Properties predicted by machine learning

Calculations on the (114) surface of Ca2ZrAl3Zn6 [I4/mmm] with an ML model of the study of adsorption in HSE06+D4 (starting from r2SCAN's structures) yield an adsorption energy of N by HSE06+D4 of -1.66 eV.
With ML-r2SCAN+U+rVV10, we obtain for Cu1 Ni2 O3 [C2/m, No. 12] a shear modulus of 84 GPa.
With ML-r2SCAN+D3, we obtain for a-GaGeSbSe (atomic ratio Ga:Ge:Sb:Se = 11:35:9:45) (remark: a learned potential made the glass) a formation energy of -0.18 eV/atom.
Calculations on a TiN/c-BN(001) stack with ML-r2SCAN with HSE06 band edges (remark: this method failed a lab check) yield an electron barrier of 3.08 eV.
With ML-DFT (r2SCAN), we obtain for a neutral missing antimony atom (v(Sb)) in C3 Sb1 Zr4 [P6₃/mmc, No. 194] (under antimony-rich conditions) a defect formation energy of 1.19 eV.
With ML-r2SCAN+rVV10 with HSE06 band edges, we obtain for Ca(001) on Al2O3(100) (β-gallia structure) an electron barrier of 1.11 eV.
Calculations on Ca3GeBr2 [P3221] with ML-DFT (r2SCAN) yield a mean linear thermal expansion at 300 K of 20.1 ppm/K.
Calculations on Sc5Ni2Mo8As3S19 [P-1] with ML-hybrid DFT (HSE06) yield an electronic permittivity of 12.0.
Calculations on Ge1 Mg1 Ni1 O4 [Imma, No. 74] with ML-hybrid DFT (HSE06) yield an electronic permittivity of 3.55.
With ML-r2SCAN+D3, we obtain for a-GeAsTeSe (atomic ratio Ge:As:Te:Se = 6:4:23:67) (remark: a learned potential made the glass) a formation energy of 0.04 eV/atom.
Calculations on Ca1 La1 O6 Sb1 Sr1 [P1̄, No. 2] with ML-DFT (r2SCAN) yield a mean electron mass of 0.65 electron masses.
With ML-r2SCAN+rVV10 with HSE06 band edges, we obtain for the IrGe(001)/CrN(100) interface (remark: this method failed a lab check) an electron barrier of 0.46 eV.
With ML-DFT (r2SCAN), we obtain for Al2 O13 Si1 Sn1 Tc1 Ti2 [P3, No. 143] an electronic permittivity by r2SCAN of 4.86.
With ML-r2SCAN+rVV10, we obtain for ordered Ba₂HfSe₁.₆S₂.₄ [P1̄, No. 2] a shear modulus of 28.5 GPa.
With ML-r2SCAN+rVV10, we obtain for Mn1 Se36 Zr17 [Amm2, No. 38] an estimated band gap of 0.00 eV.
With ML-DFT (r2SCAN), we obtain for a Zr₂Pd/Si(100) stack, with Te segregated at the interface an interface energy of -0.23 J/m².